Predictions of a model fitted to DFT for known or invented materials (not simulated directly)

Pt2Te3–ZnTe(001) interface / ML-r²SCAN / energy per unit interface area 0.8 J/m2
NbAl3–InP(110) interface / ML-r²SCAN / energy per unit interface area 1.2 J/m2
TiIr3 on Si(111), with segregated Ir / ML-r²SCAN / energy per unit interface area -0.3 J/m2
Be5Au on InGaP2(001) / ML-r²SCAN / energy per unit interface area 0.7 J/m2
RhBi2–GaN(10-10) interface / ML-r²SCAN / energy per unit interface area 1.7 J/m2
Zr5Ge3–ZnTe(001) interface / ML-r²SCAN / energy per unit interface area 0.4 J/m2
Ca3Au on InAs(001) / ML-r²SCAN / energy per unit interface area -1.8 J/m2
TiN–AlGaAs2(001) interface / ML-r²SCAN / energy per unit interface area 1.6 J/m2
PdSi–AlSb(110) interface / ML-r²SCAN / energy per unit interface area 0.4 J/m2
VPd2 on InAlP2(110) / ML-r²SCAN / energy per unit interface area 0.1 J/m2
TiCu on AlGaN2(10-10) / ML-r²SCAN / energy per unit interface area -0.6 J/m2
ZrRh3–Si(111) interface / ML-r²SCAN / energy per unit interface area -1.3 J/m2
VPt–InAlAs2(001) interface / ML-r²SCAN / energy per unit interface area 0.8 J/m2
TaPd3–Si(111) interface / ML-r²SCAN / energy per unit interface area -0.1 J/m2
LaGa2–α-Ga2O3(0001) interface / ML-r²SCAN / energy per unit interface area -1.2 J/m2
W on AlGaAs2(110) / ML-r²SCAN / energy per unit interface area 1.9 J/m2